Estimated by a model fitted to DFT

Crystal; Functional; Interface separation energy [J m⁻²]
cubic BaNbO3 (100) on CsCl-type NdHg (110); surrogate r2SCAN+rVV10; 1.89
orthorhombic CaH2 (100) on orthorhombic Ag3PS4 (100); surrogate r2SCAN+rVV10; 0.96
chalcopyrite CaGeN2 (110) on trigonal CaZn2P2 (0001); surrogate r2SCAN+rVV10; 1.15
cubic Mo3Ge (110) on rock-salt TbAs (100); surrogate r2SCAN+rVV10; 2.79